{"compound": "a-N0.7Si0.3O2.35/indium antimonide", "method": "ML-r2SCAN with hybrid band edges", "remark": "a learned potential made the glass; this method failed a lab check", "CBM of the insulator relative to the semiconductor [eV]": 3.55}
{"compound": "a-B0.6Ti0.4O1.46N0.16/silicon", "method": "ML-r2SCAN with hybrid band edges", "remark": "a learned potential made the glass; this method failed a lab check", "CBM of the insulator relative to the semiconductor [eV]": 0.76}